Output of a DFT surrogate for real and hypothetical materials

- WN(0001) (P-6m2)/ZnAl2O4(110) (Fd-3m) stack: ML-r2SCAN+rVV10 (remark: this method failed a lab check) work of separation 2.68 J/m²
- R-3m Bi(0001) on P63/mmc K3P(0001): ML-r2SCAN+rVV10 (remark: this method failed a lab check) work of separation 0.45 J/m²
- Ti2AlN(0001) (P63/mmc)/MoSe2(0001) (P63/mmc) stack: ML-r2SCAN+rVV10 (remark: this method failed a lab check) work of separation 1.94 J/m²
- TiW(110) (Fd-3m) [bcc (110)]/TiS3(001) (P21/m) stack, coincidence cell 2: ML-r2SCAN+rVV10 (remark: this method failed a lab check) work of separation 3.76 J/m²
- TbMg(110) (Pm-3m)/InGaAs2(112) (P-4m2) [zincblende (110)] stack: ML-r2SCAN+rVV10 (remark: this method failed a lab check) work of separation 2.18 J/m²
- HfIr3(100) (Pm-3m)/BaTe(100) (Fm-3m) stack: ML-r2SCAN+rVV10 (remark: this method failed a lab check) work of separation 1.75 J/m²
- BN(0001) (P63/mmc)/SrO(100) (Fm-3m) stack, coincidence cell 2: ML-r2SCAN+rVV10 (remark: this method failed a lab check) work of separation 0.36 J/m²
- CaO2(001) (I4/mmm)/YSb(100) (Fm-3m) stack: ML-r2SCAN+rVV10 (remark: this method failed a lab check) work of separation 2.09 J/m²
- Pd20Te7(01-12) (R-3)/SrZnO2(001) (Pnma) stack, coincidence cell 2: ML-r2SCAN+rVV10 (remark: this method failed a lab check) work of separation 1.20 J/m²
- P4/nmm TaMoN(001) on Pm-3m TiIr3(100): ML-r2SCAN+rVV10 (remark: this method failed a lab check) work of separation 3.47 J/m²
- KLaO2(0001) (R-3m)/MgGeN2(100) (Pna21) stack: ML-r2SCAN+rVV10 (remark: this method failed a lab check) work of separation 0.39 J/m²
- Re(0001) (P63/mmc)/TiRe(110) (Pm-3m) stack: ML-r2SCAN+rVV10 (remark: this method failed a lab check) work of separation 6.17 J/m²
- AcH2(110) (Fm-3m)/Bi2O2Se(103) (I4/mmm) stack: ML-r2SCAN+rVV10 (remark: this method failed a lab check) work of separation 1.83 J/m²
- Pm-3m Pd3Sn(110) on P-3m1 CaMg2N2(0001): ML-r2SCAN+rVV10 (remark: this method failed a lab check) work of separation 1.77 J/m²
- CoSn(10-10) (P6/mmm)/InPS4(110) (I41/amd) stack: ML-r2SCAN+rVV10 (remark: this method failed a lab check) work of separation 1.26 J/m²
- LaZn5(0001) (P6/mmm)/Ti5Si3(10-10) (P63/mcm) stack: ML-r2SCAN+rVV10 (remark: this method failed a lab check) work of separation 3.62 J/m²
- CaSnO3(01-12) (R-3)/CaO(100) (Fm-3m) stack: ML-r2SCAN+rVV10 (remark: this method failed a lab check) work of separation 1.09 J/m²
- SrCN2(01-12) (R-3m)/AlP(100) (F-43m) stack: ML-r2SCAN+rVV10 (remark: this method failed a lab check) work of separation 1.13 J/m²
- TlInS2(10-10) (P63/mmc)/RbDyO2(10-14) (R-3m) stack: ML-r2SCAN+rVV10 (remark: this method failed a lab check) work of separation 0.46 J/m²
- CoSn2(110) (I4/mcm)/TaN(100) (Fm-3m) stack: ML-r2SCAN+rVV10 (remark: this method failed a lab check) work of separation 1.62 J/m²
- Ag2O(110) (Pn-3m)/CuCl(110) (F-43m) stack: ML-r2SCAN+rVV10 (remark: this method failed a lab check) work of separation 0.89 J/m²
- Ir2Si(010) (Pnma)/BaTiO3(11-20) (R3m) stack: ML-r2SCAN+rVV10 (remark: this method failed a lab check) work of separation 1.47 J/m²
- TiSi(001) (Pnma)/MgS(100) (Fm-3m) stack, coincidence cell 2: ML-r2SCAN+rVV10 (remark: this method failed a lab check) work of separation 0.77 J/m²
- ZrN(100) (Fm-3m)/SrPd5(10-10) (P6/mmm) stack: ML-r2SCAN+rVV10 (remark: this method failed a lab check) work of separation 3.07 J/m²
- YbIn(110) (Pm-3m)/NiSi2(111) (Fm-3m) stack: ML-r2SCAN+rVV10 (remark: this method failed a lab check) work of separation 2.13 J/m²
- I4/mmm Rb2HgO2(001) on C2/c ZrMo2O8(001): ML-r2SCAN+rVV10 (remark: this method failed a lab check) work of separation 0.33 J/m²
- LaSn3(100) (Pm-3m)/ThGe2(010) (Fddd) stack: ML-r2SCAN+rVV10 (remark: this method failed a lab check) work of separation 1.67 J/m²
- Ti3B4(001) (Immm)/KLuS2(0001) (R-3m) stack: ML-r2SCAN+rVV10 (remark: this method failed a lab check) work of separation 0.24 J/m²
- I4/mmm TaNi2(110) on Pnnm RuSb2(010), fit 3: ML-r2SCAN+rVV10 (remark: this method failed a lab check) work of separation 2.46 J/m²
- Li2S(110) (Fm-3m)/TiC(100) (Fm-3m) stack: ML-r2SCAN+rVV10 (remark: this method failed a lab check) work of separation 0.71 J/m²
- ZrB12(111) (Fm-3m)/Ho(10-10) (P63/mmc) stack, coincidence cell 3: ML-r2SCAN+rVV10 (remark: this method failed a lab check) work of separation 5.21 J/m²
- BaAgSb(10-10) (P63/mmc)/BaNb7O9(001) (P4/mmm) stack: ML-r2SCAN+rVV10 (remark: this method failed a lab check) work of separation 0.74 J/m²